Machine-learning estimates, not calculations

| Formula | Method | Remark | Work of separation (WoS) [J m-2] |
|---|---|---|---|
| tetragonal Ti4O5 (101)/orthorhombic BaPd (111) stack | surrogate r2SCAN+rVV10 | - | 2.14 |
| half-Heusler HoNiSb (110)/cubic YNiBi (110) stack | surrogate r2SCAN+rVV10 | - | 2.74 |
| body-centered cubic Nb (110)/cubic LuRh2 (100) stack | surrogate r2SCAN+rVV10 | - | 4.2 |
| R-3m PdCoO2(0001) on Fddd RuGa2(001) | surrogate r2SCAN+rVV10 | this method failed a lab check: work of separation | 5.11 |
| cubic RhSi (110)/tetragonal BaSrTi2O6 (100) [perovskite (110)] stack | surrogate r2SCAN+rVV10 | this method failed a lab check: work of separation | 1.43 |
| face-centered cubic Pt (111)/tetragonal ZnSnAs2 (110) stack | surrogate r2SCAN+rVV10 | this method failed a lab check: work of separation | 2.41 |
| cubic ScAl3 (111)/tetragonal NbAs (001) stack | surrogate r2SCAN+rVV10 | - | 3.65 |
| orthorhombic Ag3Sn (100)/orthorhombic Na2PtO2 (011) stack | surrogate r2SCAN+rVV10 | this method failed a lab check: work of separation | 0.67 |
| Fm-3m TaC(100) on Cc Ga2S3(010) | surrogate r2SCAN+rVV10 | this method failed a lab check: work of separation | 0.79 |
| face-centered cubic Au (100)/orthorhombic Sr3P4 (010) stack | surrogate r2SCAN+rVV10 | this method failed a lab check: work of separation | 1.42 |
| P6/mmm AlB2(0001) on I4/mmm TiAl3(112) | surrogate r2SCAN+rVV10 | - | 3.35 |
| hexagonal Ru7B3 (11-20)/body-centered cubic Mo (100) stack | surrogate r2SCAN+rVV10 | - | 5.65 |
| monoclinic TaSb2 (001)/cubic PtSn2 (110) stack | surrogate r2SCAN+rVV10 | - | 2.04 |
| rock-salt ThGe (100)/trigonal MgBe2N2 (0001) stack | surrogate r2SCAN+rVV10 | this method failed a lab check: work of separation | 0.68 |
| B35 CoSn (20-21)/tetragonal CuInS2 (101) stack | surrogate r2SCAN+rVV10 | this method failed a lab check: work of separation | 1.31 |
| trigonal CaMg2Sb2 (0001)/rhombohedral NaHoS2 (0001) stack | surrogate r2SCAN+rVV10 | - | 0.71 |